Estimated by a model fitted to DFT

| Compound | Symmetry | Case | Method | Result |
|---|---|---|---|---|
| α-quartz SiO2 | P3221 | I on O's site next to S on O's site | ML-estimated hybrid DFT (HSE06) | complex binding energy for I_O[2+] + S_O[+] -> (I_O-S_O)[3+] (> 0 is attractive) -0.11 eV |
| sphalerite (zinc(II) sulfide) | - | C_i–Co_i center | ML-estimated hybrid DFT (HSE06) | complex binding energy for C_i[-] + Co_i[+] -> (C_i-Co_i)[0] (> 0 is attractive) 1.45 eV |
| rutile germanium oxide | - | Li_Ge–P_Ge center | estimated hybrid DFT (HSE06) | complex binding energy for Fermi level at the valence band maximum (> 0 is attractive) 0.51 eV |
| sinoite (disilicon dinitride oxide) | - | N_O–Sn_Si center | ML-hybrid DFT (HSE06) | complex binding energy for N_O[0] + Sn_Si[0] -> (N_O-Sn_Si)[0] (> 0 is attractive) 0.18 eV |
| monoclinic HfO2 | P21/c | Li on Hf's site next to interstitial Na | ML-hybrid DFT (HSE06) | complex binding energy for Li_Hf[0] + Na_i[+] -> (Li_Hf-Na_i)[+] (> 0 is attractive) 1 eV |
| CuAu-I ordered In0.5Ga0.5As | - | B_Ga–Fe_In center, an ordered alloy | surrogate hybrid DFT (HSE06) | complex binding energy for Fermi level in the middle of the gap (> 0 is attractive) -0.04 eV |
| aluminium arsenide (AlAs) | - | Sb_Al–Zr_Al center | estimated hybrid DFT (HSE06) | complex binding energy for Sb_Al[0] + Zr_Al[0] -> (Sb_Al-Zr_Al)[0] (> 0 is attractive) 0.37 eV |
| alpha-tin(II) oxide | - | Zr_Sn–Be_i center | estimated hybrid DFT (HSE06) | complex binding energy for Fermi level at the valence band maximum (> 0 is attractive) 0.18 eV |
| monoclinic zirconium oxide | P21/c | N_O–Be_i center | surrogate hybrid DFT (HSE06) | complex binding energy for N_O[5+] + Be_i[2+] -> (N_O-Be_i)[7+] (> 0 is attractive) -1.11 eV |
| wurtzite ZnO | P63mc | Cl on O's site next to Sr on Zn's site | surrogate hybrid DFT (HSE06) | complex binding energy for Cl_O[+] + Sr_Zn[0] -> (Cl_O-Sr_Zn)[+] (> 0 is attractive) -0.06 eV |
| monoclinic gallia | - | Mo_Ga–Fe_i center | ML-estimated hybrid DFT (HSE06) | complex binding energy for Fermi level in the middle of the gap (> 0 is attractive) -0.39 eV |
| gallium monophosphide (GaP) | - | Ag_Ga–In_Ga center | ML-predicted hybrid DFT (HSE06) | complex binding energy for Fermi level in the middle of the gap (> 0 is attractive) -0.01 eV |